Task: estimate the ML-r2SCAN result for La5PtBi2 (Pbam).
Answer: plasma frequency 1.7 eV

Task: estimate the ML-r2SCAN result for Y2RuSn (P4/mmm).
Answer: plasma frequency 4.5 eV

Task: estimate the ML-r2SCAN result for Ag1 Ga3 Y4 (P21/m).
Answer: plasma frequency 2.3 eV

Task: estimate the ML-r2SCAN result for Cr1 Pt6 Zn1 (P4/mmm).
Answer: plasma frequency 4.5 eV

Task: estimate the ML-r2SCAN result for La2Rh3CuGe4 (P-4m2).
Answer: plasma frequency 4.1 eV

Task: estimate the ML-r2SCAN result for Ti2Co2AgGa5 (P4/mbm).
Answer: plasma frequency 2.4 eV

Q: What does ML-r2SCAN, from the Fermi surface give for Hf2 Mg1 Mn1 N6 Nb2 (P321)?
A: The mean plasma frequency is 2.0 eV.

Task: estimate the ML-r2SCAN result for Cd6 Co8 Mn4 Na3 (I-43m).
Answer: plasma frequency 3.4 eV

Task: estimate the ML-r2SCAN+rVV10 result for Ce4 Na1 S3 (I4/mmm).
Answer: plasma frequency 2.4 eV

Task: estimate the ML-r2SCAN result for TaWMo (I4mm).
Answer: plasma frequency 6.7 eV

Q: What does ML-r2SCAN, from the Fermi surface give for Mn2 Re1 W1 (Fm-3m)?
A: The mean plasma frequency is 5.0 eV.

Q: What does ML-r2SCAN give for Al3 Au4 Sc2 (Cmce)?
A: The plasma frequency is 3.5 eV.

Task: estimate the ML-r2SCAN result for La2Zn2Ga (C2/m).
Answer: plasma frequency 2.3 eV

Task: estimate the ML-r2SCAN result for Au3 Ge4 La2 Sc1 (P-4m2).
Answer: plasma frequency 2.6 eV

Task: estimate the ML-r2SCAN result for Ag2 Au1 Ba4 Pd3 (R3m).
Answer: plasma frequency 2.8 eV

Q: What does ML-r2SCAN give for L12 HfRh3?
A: The plasma frequency is 6.2 eV.

Q: What does ML-r2SCAN+rVV10, from the Fermi surface give for K2UPuSe4 (P2/m)?
A: The mean plasma frequency is 0.5 eV.

Q: What does ML-r2SCAN give for SrRhPdSn2 (P4/nmm)?
A: The plasma frequency is 4.2 eV.

Q: What does ML-r2SCAN give for Cr1 Nb12 (I4/mmm)?
A: The plasma frequency is 4.8 eV.

Task: estimate the ML-r2SCAN result for FIrSi (P-6m2).
Answer: plasma frequency 4.2 eV

Task: estimate the ML-r2SCAN result for MgPtAl (Pnma).
Answer: plasma frequency 5.6 eV

Task: estimate the ML-r2SCAN result for CuPt4Al3 (I4/mmm).
Answer: plasma frequency 5.9 eV

Q: What does ML-r2SCAN give for B2 Co13 Sr3 (P6/mmm)?
A: The plasma frequency is 2.9 eV.

Q: What does ML-r2SCAN give for Pt1 Tm6 (P-31m)?
A: The plasma frequency is 2.0 eV.

Q: What does ML-r2SCAN give for Au2 Cu1 Si1 (P4/mmm)?
A: The plasma frequency is 6.7 eV.

Task: estimate the ML-r2SCAN+rVV10 result for Mn2CrTe6 (P-31m).
Answer: plasma frequency 2.9 eV

Task: estimate the ML-r2SCAN result for Nb2 Pd1 Sc1 (Pmma).
Answer: plasma frequency 4.3 eV

Q: What does ML-r2SCAN give for Ni7Ga3 (C2/m)?
A: The plasma frequency is 3.4 eV.

Task: estimate the ML-r2SCAN result for RhRu2O6 (P21/c).
Answer: plasma frequency 1.6 eV

Q: What does ML-r2SCAN give for In1 Pd1 Zr1 (P-62m)?
A: The plasma frequency is 2.4 eV.

Task: estimate the ML-r2SCAN result for Sr5MnCuRuC5 (P4/mmm).
Answer: plasma frequency 2.0 eV

Q: What does ML-r2SCAN+rVV10 give for Nb2Ag3InSb4 (P-4m2)?
A: The plasma frequency is 2.8 eV.